Formula, Space group, Method, Imaginary relative permittivity (2nk) at 633 nm
CuPd6Sb, P4/mmm, ML-r2SCAN, 23
Cu6GaO8, Fm-3m, ML-r2SCAN, 3
Ga2Ge2Mg, P4/mbm, ML-r2SCAN, 41
Ge4Ir6Sr, P-6m2, ML-r2SCAN, 22
NiSnY6, P1, ML-r2SCAN, 16
Mo2RhSb5, I4/mmm, ML-r2SCAN, 26
AgCa3Ni8, R3m, ML-r2SCAN, 17
AlCa6Mg5, Cmmm, ML-r2SCAN, 12
MnRu2As, Fm-3m, ML-r2SCAN, 20
Al4SnTi5, P4/mmm, ML-r2SCAN, 18
Zr3O2, Amm2, ML-r2SCAN, 19
Y2Se2Si, C2/c, ML-r2SCAN, 8